# ML estimates for real and hypothetical materials

When the (102) tetragonal ZnIn2SnN4 surface (No. 121) is calculated with ML-r²SCAN, the ionization potential is 5.27 eV. We ran ML-r²SCAN on the (110) surface of La2TiRuO6 (P21/c) and found that its ionization potential is 3.58 eV. When the (001) monoclinic AcCuRh8Se10 surface (No. 14) is calculated with ML-r2SCAN+rVV10, the ionization potential is 4.76 eV. When the (331) surface of LiH (Fm-3m) is calculated with ML-r²SCAN, the ionization potential is 4.95 eV. When the (02-21) surface of Lu8TaGe8Sb7O40 (R3) is calculated with ML-r²SCAN, the ionization potential is 5.63 eV. When the (001) monoclinic LiNdS2 surface (No. 4) is calculated with ML-r2SCAN+rVV10 (remark: 4f levels left out), the ionization potential is 5.76 eV. When the (001) orthorhombic Rb2HfO3 surface (No. 63) is calculated with ML-r²SCAN, the ionization potential is 4.42 eV. We ran ML-r2SCAN+rVV10 on the (11-20) rhombohedral Ge4TeSe3 surface (No. 160) and found that its ionization potential is 4.79 eV. When the (21-34) rhombohedral Lu3InO6 surface (No. 148) is calculated with ML-r²SCAN, the ionization potential is 4.84 eV. When the (113) surface of InGa4Fe2As13 (P41) is calculated with ML-r2SCAN+rVV10, the ionization potential is 4.98 eV. We ran ML-r²SCAN on the (110) surface of CdSiAs2 (I-42d) and found that its ionization potential is 5.41 eV. We ran ML-r2SCAN+U+rVV10 on the (2-1-11) trigonal VO[BO2F(OK)] surface (No. 143) and found that its ionization potential is 6.99 eV. When the (10-10) hexagonal Gd8Sb2As16I2O49 surface (No. 182) is calculated with ML-r2SCAN+D4, the ionization potential is 5.76 eV. We ran ML-r2SCAN+rVV10 on the (001) tetragonal Cu2CdCl4 surface (No. 111) and found that its ionization potential is 5.44 eV. When the (101) tetragonal KRbSi2O4F2 surface (No. 140) is calculated with ML-r²SCAN, the ionization potential is 5.89 eV. When the (111) monoclinic CaLa4O7 surface (No. 15) is calculated with ML-r²SCAN, the ionization potential is 4.94 eV. We ran ML-r2SCAN+rVV10 on the (011) orthorhombic Zn2SbI surface (No. 62) and found that its ionization potential is 5.26 eV. We ran ML-r2SCAN+rVV10 on the (102) orthorhombic TiSi10N4O6 surface (No. 63) and found that its ionization potential is 4.86 eV. We ran ML-r²SCAN on the (100) cubic MnO2 surface (No. 227) and found that its ionization potential is 6.78 eV. When the (10-2) monoclinic AlAg3BiIr3S9 surface (No. 14) is calculated with ML-r²SCAN, the ionization potential is 5.09 eV. We ran ML-r2SCAN+rVV10 on the (0001) trigonal AlCuSe2 surface (No. 164) and found that its ionization potential is 4.81 eV. We ran ML-r²SCAN on the (10-14) rhombohedral Al2O3H6 surface (No. 167) and found that its ionization potential is 6.09 eV. We ran ML-r²SCAN on the (112) tetragonal KBa5Cr6IO27 surface (No. 82) and found that its ionization potential is 6.79 eV. When the (112) surface of LuVO3 (P21/m) is calculated with ML-r2SCAN+U, the ionization potential is 4.33 eV. When the (2-10) surface of C15H16F3NO4 (P-1) is calculated with ML-r2SCAN+U, the ionization potential is 5.82 eV. We ran ML-r²SCAN on the (100) monoclinic AgCuSb2S4 surface (No. 15) and found that its ionization potential is 4.98 eV. We ran ML-r2SCAN+rVV10 on the (0001) surface of YO2 (P63/mmc) and found that its ionization potential is 6.20 eV. When the (110) monoclinic BePSe2N surface (No. 9) is calculated with ML-r²SCAN, the ionization potential is 5.96 eV. When the (10-11) hexagonal NdHBr2 surface (No. 194) is calculated with ML-r2SCAN+rVV10 (remark: 4f levels left out), the ionization potential is 6.68 eV. When the (310) surface of In2SeS2 (Cm) is calculated with ML-r2SCAN+rVV10, the ionization potential is 6.23 eV. We ran ML-r2SCAN+rVV10 on the (101) tetragonal Zn3Cd2Sn5Hg5S20 surface (No. 82) and found that its ionization potential is 6.10 eV. When a (101)-oriented surface of monoclinic GdAl2S4(SH) (No. 4) is calculated with ML-r²SCAN, the ionization potential is 6.30 eV.